Fm-3m TmN(100) on P63/mmc V2AlC(0001) was studied in ML-r2SCAN+rVV10 (remark: this method failed a lab check), where its work of separation equals 2.43 J/m².

Within ML-r2SCAN+rVV10, TiS3(001) covered by PtSb(10-11) (remark: this method failed a lab check) is found to have a work of separation of 0.76 J/m².

Within ML-r2SCAN+rVV10, Cu2SiSe3(010) covered by Sn(110) (remark: this method failed a lab check) is found to have a work of separation of 0.76 J/m².

CdZnTe2(100) [zincblende (110)] covered by GaSb(100) was studied in ML-r2SCAN+rVV10 (remark: this method failed a lab check), where its work of separation equals 0.78 J/m².

Within ML-r2SCAN+rVV10, Cu2ZnSnS4(100) covered by MnIr(101) (remark: this method failed a lab check) is found to have a work of separation of 2.28 J/m².

HfB12(111) covered by PtTe2(0001) was studied in ML-r2SCAN+rVV10 (remark: this method failed a lab check), where its work of separation equals 1.25 J/m².

tetragonal ZrO2(100) covered by triclinic HfZrO4(101) [baddeleyite (-101)] was studied in ML-r2SCAN+rVV10 (remark: this method failed a lab check), where its work of separation equals 2.88 J/m².

hexagonal CdS(0001)A covered by NbIr(101) was studied in ML-r2SCAN+rVV10 (remark: this method failed a lab check), where its work of separation equals 2.12 J/m².